Estimates, from a fitted model

Columns: ML-estimated band-gap energy [electron volts]; ML-estimated highest Γ-point phonon frequency [cm⁻¹]; ML-estimated static dielectric constant
InRb0.85Cs0.15Te2O8: 2.97, 855, 9.9
In6Co2NiO13: 2.26, 676, 12.7
Tb0.2Hf0.8NF: 3.03, 776, 18.9
Rb2CuPTe4: 1.04, 357, 9.3
SmY0.1Sc0.9O3: 5.51, 672, 24.3
B2SBr2O11: 4.83, 1276, 5.7
KTiZnF6: 3.62, 596, 7.3
CuFPbSe: 1.61, 269, 48.9
Li0.5GePb1.65Hg0.1S4: 2.04, 471, 36.2
Zn3AsPO8: 4.78, 1149, 8.8
NdCu0.5S0.5TeO: 0.99, 487, 21.5
orthorhombic DyCoS3 (space group Pnma): 0.69, 364, 18.4
Ga1.65Ag0.5Se2.5: 1.97, 270, 10.1
GdKZrO4: 5.24, 692, 19.6
FeGd2SO6: 2.52, 951, 13.2
LiBa(PS3)2: 3.52, 623, 9.4
Be3FeSi4P8: 1.28, 582, 15.0
InP0.9Sb0.1: 1.12, 324, 13.5
Na2Al0.75Ga0.25FeO6: 1.85, 869, 9.0
Sb2Te2S0.5Se0.5: 0.41, 198, 179
diphosphorus pentasulfide: 3.08, 631, 6.1
LaSe0.09S1.91: 2.35, 374, 17.4
PrRu2ClO4: 0.67, 657, 14.6
Ba0.1GaZn1.9Te4Cu: 1.47, 208, 11.3